These calculated values have been blurred a little, so none is exact.

The approximate HSE06 hybrid DFT prediction for the transition level below conduction band (0/-2) of interstitial O in corundum (aluminum oxide) is 3.52 eV.
With exchange and correlation described by approximate HSE06 hybrid DFT, the transition level below conduction band (+6/+4) for C on O's site next to Ti on Zr's site in monoclinic ZrO2 (P21/c) (remark: the host may rearrange around C_O–Ti_Zr(+6); C_O–Ti_Zr(+6) may not be converged) is 3.2 eV.
Based on approximate HSE06 hybrid DFT, the transition level below conduction band (-1/-2) for a Sc substitutional on Hf next to a Ta substitutional on Hf in orthorhombic hafnia (Pca2₁, No. 29) is estimated at 0.91 eV.
For B on C's site next to Mg on Si's site in 4H-SiC (P63mc) (remark: B_C–Mg_Si can rearrange into a lower defect), approximate HSE06 hybrid DFT gives the transition level below conduction band (-1/-2) as 1.8 eV.
